Machine-learning estimates, not calculations

- monoclinic HfO2 [P21/c], V_Hf vacancy beside the Hf vacancy: surrogate HSE06 (remark: shallow levels aren't counted) transition level above valence band (-3/-4) 2.26 eV